Surrogate-model predictions

When a beryllium–lithium defect pair (Be_{i}–Li_{Al}) in alpha-aluminum(III) oxide in R-3c, no. 167 is calculated with ML-HSE06 hybrid DFT, the Eb ((Li_{Al}-Be_{i})^2+ from Li_{Al}^0 + Be_{i}^2+, isolated defects minus complex) is 1.12 eV.

When Cu on Zn's site next to interstitial Cr in wurtzite ZnO in P63mc is calculated with ML-predicted HSE06 hybrid DFT (remark: shallow levels aren't counted), the (1+/0) charge transition level above the VBM is 2.16 eV.

We ran ML-estimated HSE06 hybrid DFT on a phosphorus–gallium defect pair (P_{Hf}–Ga_{Hf}) in hafnium zirconate (HfZrO4) in Pc, no. 7 (compositionally ordered alloy) (remark: shallow levels aren't counted) and found that its (2+/1+) charge transition level above the VBM is 0.59 eV.

We ran ML-estimated HSE06 hybrid DFT on a sodium–nitrogen defect pair (Na_{Hf}–N_{O}) in ferroelectric orthorhombic hafnium(IV) oxide (remark: shallow levels aren't counted) and found that its (1+/0) charge transition level above the VBM is 1.98 eV.

When B on In's site next to Ga on P's site in zinc-blende InP in F-43m is calculated with ML-estimated HSE06 hybrid DFT (remark: shallow levels aren't counted), the (1-/2-) charge transition level above the VBM is 1.25 eV.

We ran estimated r2SCAN meta-GGA on manganese diffusing interstitially in β-gallium sesquioxide in C2/m, no. 12 (singly positive) and found that its migration barrier is 0.39 eV.

We ran ML-HSE06 hybrid DFT on a complex of vanadium at an interstitial site and a silicon self-interstitial in diamond cubic elemental silicon and found that its Eb ((Si_{i}-vanadium_{i})^1- from Si_{i}^1- + vanadium_{i}^0, isolated defects minus complex) is 2.45 eV.

When a vacancy–tungsten defect pair (V_{Si}–W_{Si}) in 4H-carborundum is calculated with ML-predicted HSE06 hybrid DFT (remark: shallow levels aren't counted), the (1-/2-) charge transition level above the VBM is 2.27 eV.

When a nitrogen–carbon defect pair (N_{F}–C_{Ca}) in calcium difluoride (CaF2) in Fm-3m, no. 225 is calculated with ML-HSE06 hybrid DFT (remark: shallow levels aren't counted), the (2-/4-) charge transition level above the VBM is 7.9 eV.

We ran surrogate HSE06 hybrid DFT on a copper–carbon defect pair (Cu_{i}–C_{i}) in bixbyite diindium trioxide in Ia-3, no. 206 (remark: shallow levels aren't counted) and found that its (3+/1+) charge transition level above the VBM is 1.92 eV.

We ran estimated HSE06 hybrid DFT on a hafnium–calcium defect pair (Hf_{Zr}–Ca_{Zr}) in monoclinic zirconium(IV) oxide and found that its Eb (Fermi level at the host's own trapped hole's level, isolated defects minus complex) is 0.02 eV.

When manganese diffusing interstitially in wurtzite aluminium nitride in P6_3mc, no. 186 (doubly positive) is calculated with ML-HSE06 hybrid DFT, the migration barrier is 2.07 eV.

When vacancy-mediated lithium diffusion on the silicon sublattice in C54 titanium disilicide in Fddd, no. 70 is calculated with surrogate r2SCAN meta-GGA, the migration barrier is 1.22 eV.

We ran surrogate r2SCAN meta-GGA on sulfur diffusing interstitially in zinc-blende gallium monophosphide in F-43m, no. 216 (singly positive) and found that its migration barrier is 1.22 eV.

When a sodium–germanium defect pair (Na_{Ga}–Ge_{Ga}) in wurtzite gallium mononitride in P6_3mc, no. 186 is calculated with estimated HSE06 hybrid DFT (remark: shallow levels aren't counted), the (0/1-) charge transition level above the VBM is 0.76 eV.

We ran surrogate r2SCAN meta-GGA on hydrogen diffusing interstitially in rhombohedral lanthanum aluminium oxide in R-3c, no. 167 (singly positive) and found that its migration barrier is 0.5 eV.

We ran ML-r2SCAN meta-GGA on sulfur diffusing interstitially in α-quartz silicon(IV) oxide in P3_221, no. 154 (doubly positive) and found that its migration barrier is 0.94 eV.

When Zn on Si's site next to interstitial Li in ZrSiO4 in I41/amd is calculated with surrogate HSE06 hybrid DFT, the Eb (neutral defects, isolated defects minus complex) is 5.73 eV.

We ran estimated HSE06 hybrid DFT on a carbon–phosphorus defect pair (C_{i}–P_{Si}) in β-trisilicon tetranitride and found that its Eb ((P_{Si}-C_{i})^3+ from P_{Si}^1+ + C_{i}^2+, isolated defects minus complex) is -1.31 eV.

We ran surrogate HSE06 hybrid DFT on a silicon–aluminum defect pair (Si_{O}–Al_{Ge}) in quartz-type germanium(IV) oxide and found that its Eb ((Al_{Ge}-Si_{O})^2+ from Al_{Ge}^0 + Si_{O}^2+, isolated defects minus complex) is 3.13 eV.

We ran surrogate HSE06 hybrid DFT on a germanium–bromine defect pair (Ge_{Sn}–Br_{O}) in rutile tin(IV) oxide in P4_2/mnm, no. 136 and found that its Eb (neutral defects, isolated defects minus complex) is 0.35 eV.

When a fluorine–selenium defect pair (F_{i}–Se_{As}) in zinc-blende gallium monoarsenide in F-43m, no. 216 is calculated with ML-estimated HSE06 hybrid DFT, the Eb (neutral defects, isolated defects minus complex) is 1.7 eV.

We ran surrogate r2SCAN meta-GGA on cobalt diffusing interstitially in zinc-blende ZnSe in F-43m, no. 216 (triply positive) and found that its migration barrier is 0.93 eV.

When N on Ge's site next to interstitial Li in diamond-cubic Ge in Fd-3m is calculated with ML-estimated HSE06 hybrid DFT, the Eb (neutral defects, isolated defects minus complex) is 1.35 eV.